Estimated by a model fitted to DFT

aluminum nitride (AlN), Al-site Sn next to N-site S
functional: ML-predicted HSE06
E_b (> 0 is attractive) for E_F = E_v + E_g/2: -0.8 eV